Machine-learning estimates, not calculations

estimated r2SCAN+rVV10 gives tetragonal Ba₂ZrO₄ (110)/perovskite YScO₃ (110) a W_sep of 1.54 J m⁻².